# Values estimated by a neural network (not calculations)

Task: estimate the ML-r2SCAN+rVV10 result for monoclinic Zn(O2)F2 (P2/c, no. 13).
Answer: mh* along c 14 m_e

Task: estimate the ML-r2SCAN+rVV10 result for rhombohedral Na6AtBr3O (R-3c, no. 167).
Answer: mh* along c 5 m_e

Task: estimate the ML-r2SCAN+U result for tetragonal BaSrNi4V4O16 (I-4c2, no. 120).
Answer: mh* along c 10 m_e

Q: What does ML-r²SCAN give for triclinic Sr6Sb2O11 (P1, no. 1)?
A: The mh* along c is 9 m_e.

Task: estimate the ML-r2SCAN+rVV10 result for orthorhombic C5H6P2 (P212121, no. 19).
Answer: mh* along c 6 m_e

Task: estimate the ML-r²SCAN result for rhombohedral Sr2In3Ag9H18F4 (R-3c, no. 167).
Answer: mh* along c 1.3 m_e

Q: What does ML-r²SCAN give for ScTh2N3Se (R3m)?
A: The mh* along c is 2.0 m_e.

Q: What does ML-r2SCAN+U give for monoclinic Li2FeGeO5 (P21/m, no. 11)?
A: The mh* along c is 5 m_e.

Q: What does ML-r2SCAN+rVV10 give for trigonal TlNaCeCl6 (P-31c, no. 163)?
A: The mh* along c is 0.8 m_e.

Task: estimate the ML-r2SCAN+rVV10 result for trigonal CsNaCeBr6 (P-31c, no. 163).
Answer: mh* along c 16 m_e

Task: estimate the ML-r²SCAN result for orthorhombic CuInZrSeS2 (Cmcm, no. 63).
Answer: mh* along c 0.6 m_e

Q: What does ML-r²SCAN give for monoclinic SrBeB14H20 (Pm, no. 6)?
A: The mh* along c is 8 m_e.

Task: estimate the ML-r2SCAN+U result for rhombohedral FePdF6 (R-3, no. 148).
Answer: mh* along c 2.0 m_e

Task: estimate the ML-r2SCAN+rVV10 result for NaRbSn2Sb2 (R3m).
Answer: mh* along c 0.15 m_e

Q: What does ML-r²SCAN give for Na7V3O2F20 (P-31c)?
A: The mh* along c is 31 m_e.

Q: What does ML-r2SCAN+rVV10 give for triclinic Rb3Ge3Br2Cl4F3 (P-1, no. 2)?
A: The mh* along c is 2.0 m_e.

Task: estimate the ML-r²SCAN result for tetragonal NaPaN2 (I41/amd, no. 141).
Answer: mh* along c 2.2 m_e

Q: What does ML-r2SCAN+rVV10 give for orthorhombic Cs2Li3SiP3 (Pnma, no. 62)?
A: The mh* along c is 3 m_e.

Task: estimate the ML-r²SCAN result for tetragonal SrLa2SbNO5 (P-42m, no. 111).
Answer: mh* along c 3 m_e

Q: What does ML-r²SCAN give for orthorhombic Mg2PN3 (Cmce, no. 64)?
A: The mh* along c is 1.3 m_e.

Task: estimate the ML-r²SCAN result for trigonal Ba3Nb2F12 (P-3m1, no. 164).
Answer: mh* along c 25 m_e

Q: What does ML-r²SCAN give for SrAgAsO4 (I-4)?
A: The mh* along c is 5 m_e.

Q: What does ML-r²SCAN give for monoclinic BaAg2HfF8 (P2/m, no. 10)?
A: The mh* along c is 10 m_e.

Task: estimate the ML-r²SCAN result for SrCd(SeO4)2 (R-3).
Answer: mh* along c 6 m_e

Q: What does ML-r²SCAN give for rhombohedral strontium nitride chloride (R-3m, no. 166)?
A: The mh* along c is 26 m_e.

Task: estimate the ML-r²SCAN result for KLiSnF6 (P-31c).
Answer: mh* along c 30 m_e

Q: What does ML-r2SCAN+U give for triclinic Ti8VCrMoO18 (P-1, no. 2)?
A: The mh* along c is 8 m_e.

Task: estimate the ML-r2SCAN+rVV10 result for triclinic Cs3K21Tl4V4As16 (P-1, no. 2).
Answer: mh* along c 5 m_e

Q: What does ML-r²SCAN give for trigonal BaSc2V4O11 (P321, no. 150)?
A: The mh* along c is 8 m_e.

Q: What does ML-r²SCAN give for CaPdO3 (Cmcm)?
A: The mh* along c is 1.8 m_e.

Task: estimate the ML-r²SCAN result for tetragonal Cr6In4TeO27 (I422, no. 97).
Answer: mh* along c 13 m_e

Q: What does ML-r²SCAN give for Ca8CdHg3P8 (I4/mmm)?
A: The mh* along c is 1.5 m_e.